Estimated by a model fitted to DFT

TbHg(111) (Pm-3m)/Co$_{2}$FeAl(111) (Fm-3m) junction
functional: ML-r²SCAN+rVV10
W$_{sep}$: 3.43 J/m2

Pm-3m CoAl(100) on P63/mmc Nd(0001)
functional: ML-r²SCAN+rVV10
W$_{sep}$: 4.06 J/m2

FeAl$_{6}$(001) (Cmcm)/Sr(10-10) (P6$_{3}$/mmc) junction
functional: ML-r²SCAN+rVV10
W$_{sep}$: 1.77 J/m2

BaSnO$_{3}$(100) (Pm-3m)/KSnAs(10-10) (P6$_{3}$mc) junction
functional: ML-r²SCAN+rVV10
W$_{sep}$: 1.27 J/m2